Crystal; Space group; Functional; Remark; Result
Ga₀.₆₈₇₅In₀.₃₁₂₅As/GaSb₀.₁₂₅As₀.₈₇₅ (substrate: InP(001)); -; ML-HSE06 with spin–orbit coupling; this method failed a lab check; VBO (In₀.₃₁₂₅Ga₀.₆₈₇₅As − GaAs₀.₈₇₅Sb₀.₁₂₅) -0.18 eV
crystalline Cd–a-HfO₂ interface; -; ML-r2SCAN; a learned potential made the glass; work of separation with slabs frozen at the interface geometry 0.39 J m-2
crystalline TiAlN₂–a-SiO₂ interface; -; ML-r2SCAN; "a learned potential made the glass; this method failed a lab check"; effective work function 3.19 eV
Au₃C₂Ga₃NiSiTh₂; P-3m1, No. 164; ML-r2SCAN, quasi-harmonic to first order; -; average linear CTE at 300 K (r2SCAN) 11.3 ppm/°C
Cl₆Na₃V; C2, No. 5; ML-r2SCAN+U+rVV10; -; mh 11.2 m_0
CoPt–a-ZrO₂ interface, interfacial oxygen 2 nm⁻²; -; ML-r2SCAN; "a learned potential made the glass; this method failed a lab check"; effective work function 5.05 eV
In0.3125Al0.6875N/Al0.9375Ga0.0625N on GaN(10−10); -; ML-HSE06 with spin–orbit coupling; this method failed a lab check; CBO (Al₀.₉₃₇₅Ga₀.₀₆₂₅N − In₀.₃₁₂₅Al₀.₆₈₇₅N) 1.26 eV
Al₀.₈₁₂₅In₀.₁₈₇₅N/GaN (substrate: Al₀.₃₇₅Ga₀.₆₂₅N(0001)); -; ML-HSE06 with spin–orbit coupling; this method failed a lab check; VBO (In₀.₁₈₇₅Al₀.₈₁₂₅N − GaN) -0.31 eV